# A fitted model's guesses (not calculations)

Q: What does ML-r2SCAN+rVV10 give for C12H6N18OK2 in C2/c?
A: The effective mass of holes is 19.1 m0.

Q: What does ML-r2SCAN+rVV10 give for Rb2SrCaAs2 in P-4m2?
A: The effective mass of holes is 3.4 m0.

Q: What does ML-r2SCAN+rVV10, averaged at 300 K give for Sr3Sc4Al2Ga4O18 in Pc?
A: The mean hole effective mass m_h* is 9.3 m0.

Task: estimate the ML-r2SCAN+rVV10 result for Cs4Au2BiSi in Amm2.
Answer: effective mass of holes 1.67 m0

Task: estimate the ML-DFT (r2SCAN) result for CaSiP2 in C2/c.
Answer: effective mass of holes 1.30 m0

Q: What does ML-DFT (r2SCAN) give for SrSnN2 in P212121?
A: The effective mass of holes is 2.05 m0.

Q: What does ML-r2SCAN+rVV10 give for Na6Br5I in C2/m?
A: The effective mass of holes is 2.13 m0.

Task: estimate the ML-r2SCAN+U result for Cu8CoAl15O32 in C2/m.
Answer: effective mass of holes 9.5 m0

Task: estimate the ML-r2SCAN+rVV10 result for C14H16Br2O in P-1.
Answer: effective mass of holes 8.2 m0

Task: estimate the ML-r2SCAN+rVV10 result for B4H9N in P21/c.
Answer: effective mass of holes 5.1 m0

Task: estimate the ML-r2SCAN+rVV10 result for Na2MnSnTe4 in Fddd.
Answer: effective mass of holes 1.37 m0

Task: estimate the ML-r2SCAN+rVV10 result for AgCu2AsS4 in Pmn21.
Answer: effective mass of holes 0.87 m0